{"formula": "glassy 66.3ZrO2·12.4Bi2O3·21.3PbO", "xc": "ML-r²SCAN+rVV10", "remark": "a learned potential made the glass", "E-modulus [GPa]": 76}
{"formula": "amorphous Si24Ti26Te50", "xc": "ML-r²SCAN+rVV10", "remark": "a learned potential made the glass", "E-modulus [GPa]": 34.6}